Estimates, from a fitted model

For each compound: ML-estimated band gap [eV]; ML-estimated volume per atom V₀ [Å³]; ML-estimated high-frequency permittivity; ML-estimated thermal conductivity [W/m·K]
Sc2Ag12Ge3Te3Se12 is 0.96, 24.8, 8.9, 0.249
CdI<sub>1.95</sub>F<sub>0.05</sub> is 3.49, 35.6, 4.82, 0.73
Hg<sub>0.3624</sub>Eu<sub>1.4496</sub>H<sub>2.618</sub>I is 2.04, 19.87, 5.3, 1.64
BaGa<sub>6</sub>Pb<sub>4.85</sub>Bi<sub>0.15</sub>S<sub>15</sub> is 2.30, 24.4, 6.8, 0.66
zinc calcium oxide (Zn<sub>0.25</sub>Ca<sub>0.75</sub>O) is 5.10, 12.95, 3.63, 5.6
Mg<sub>0.58</sub>Mn<sub>0.42</sub>SiN<sub>2</sub> is 3.92, 10.93, 4.30, 10.8
S<sub>3</sub>F is 2.78, 22.1, 4.06, 2.02
Cs<sub>3.95</sub>Rb<sub>0.05</sub>CdSb<sub>2</sub>Cl<sub>12</sub> is 3.06, 32.3, 3.36, 0.364
sodium magnesium tin sulfide (Na<sub>4</sub>MgSn<sub>2</sub>S<sub>6</sub>) (C2) is 2.44, 22.8, 4.73, 0.93
Sn<sub>0.9</sub>Si<sub>0.1</sub>S is 1.37, 24.8, 11.0, 0.83
Si<sub>0.7</sub>Ge<sub>0.3</sub>C is 2.85, 10.84, 6.7, 133
K<sub>2</sub>Sr<sub>6</sub>C<sub>3</sub>S<sub>8</sub> is 2.96, 25.5, 4.05, 1.39
TiCl<sub>0.68</sub>Br<sub>3.32</sub> is 3.22, 34.8, 3.44, 0.82
Cs<sub>2</sub>HfI<sub>2</sub>Cl<sub>4</sub> is 3.66, 35.5, 3.22, 0.54
magnesium barium sulfide (Mg<sub>0.04</sub>Ba<sub>0.96</sub>S) is 3.69, 31.9, 4.42, 3.00
CrP0.15Bi1.85Br2O11 is 2.68, 14.88, 4.42, 1.08
NaCeS<sub>2.7</sub>O<sub>0.3</sub> is 2.25, 23.0, 5.1, 1.43
lanthanum zirconium oxide (La<sub>2</sub>ZrO<sub>5</sub>) is 4.97, 15.59, 4.22, 3.22
La<sub>3</sub>BO<sub>6</sub> is 5.12, 14.85, 3.91, 2.81
yttrium vanadium oxide (Y<sub>25</sub>VO<sub>39</sub>) is 4.11, 14.65, 3.54, 7.1
Ho<sub>4</sub>TiSi<sub>3</sub>S<sub>4</sub>O<sub>10</sub> is 2.47, 14.89, 4.32, 2.34
Na2OsO3 is 0.09, 11.39, 7.9, 4.26
Cs<sub>3</sub>Sb<sub>1.37</sub>Bi<sub>0.63</sub>Br<sub>9</sub> is 2.41, 38.3, 4.45, 0.258
Mg<sub>0.7</sub>Mn<sub>0.3</sub>GeN<sub>2</sub> is 3.15, 12.12, 4.58, 10.5